Machine-learning estimates, not calculations

ThSe(100) [Fm-3m]/Sr2Ge(001) [Pnma] was studied in ML-estimated r2SCAN+rVV10 (remark: this method failed a lab check: work of separation), where its ideal work of separation (W_sep) equals 0.76 J m-2.
Within ML-estimated r2SCAN+rVV10, Ca2ZnN2(001) [I4/mmm]/CaS(100) [Fm-3m] is found to have an ideal work of separation (W_sep) of 0.53 J m-2.
Within ML-estimated r2SCAN+rVV10, ZrSiS(001) [P4/nmm]/BaSnF6(10-10) [R-3] (remark: this method failed a lab check: work of separation) is found to have an ideal work of separation (W_sep) of 0.64 J m-2.
NaHoS2(10-14) [R-3m]/BaHfN2(001) [P4/nmm] was studied in ML-estimated r2SCAN+rVV10, where its ideal work of separation (W_sep) equals 1.11 J m-2.
a film of RuAl(110) on NiSi(210) (MnP type) was studied in ML-estimated r2SCAN+rVV10 (remark: this method has passed no lab check, and failed one on pairs that react), where its separation work equals 3.74 J m-2.
Within ML-estimated r2SCAN+rVV10, Fddd TiSi2(010) on P6/mmm TaB2(10-11) is found to have an ideal work of separation (W_sep) of 2.67 J m-2.
Pd3B(110) [Pnma]/ThIr5(11-21) [P6/mmm] was studied in ML-estimated r2SCAN+rVV10, where its ideal work of separation (W_sep) equals 4.09 J m-2.
Tb(10-10) [P63/mmc]/PtSi(101) [Pnma] was studied in ML-estimated r2SCAN+rVV10, where its ideal work of separation (W_sep) equals 3.61 J m-2.
Within ML-estimated r2SCAN+rVV10, Fe(110) [Im-3m]/As2Te3(001) [C2/m] (remark: this method failed a lab check: work of separation) is found to have an ideal work of separation (W_sep) of 2.22 J m-2.
Within ML-estimated r2SCAN+rVV10, CoAl(110) [Pm-3m]/LaTe(100) [Fm-3m] is found to have an ideal work of separation (W_sep) of 1.7 J m-2.
Cr2AlC(0001) [P63/mmc]/Er2O2Se(0001) [P-3m1] was studied in ML-estimated r2SCAN+rVV10 (remark: this method failed a lab check: work of separation), where its ideal work of separation (W_sep) equals 2.1 J m-2.
P63/mmc Hf3Al3C5(0001) on Pm-3m MgAg(100) was studied in ML-estimated r2SCAN+rVV10, where its ideal work of separation (W_sep) equals 2.38 J m-2.
Co2MnGe(100) [Fm-3m]/TmMg(110) [Pm-3m] was studied in ML-estimated r2SCAN+rVV10, where its ideal work of separation (W_sep) equals 3.81 J m-2.
TiRe(100) [Pm-3m]/ScAl3(100) [Pm-3m] was studied in ML-estimated r2SCAN+rVV10, where its ideal work of separation (W_sep) equals 4.48 J m-2.
Zr5Al3C(10-10) [P63/mcm]/Ba3TiS5(001) [I4/mcm] was studied in ML-estimated r2SCAN+rVV10 (remark: this method failed a lab check: work of separation), where its ideal work of separation (W_sep) equals 1.22 J m-2.
Within ML-estimated r2SCAN+rVV10, LuIr2(100) [Fd-3m]/VTc(111) [Pm-3m] is found to have an ideal work of separation (W_sep) of 4.63 J m-2.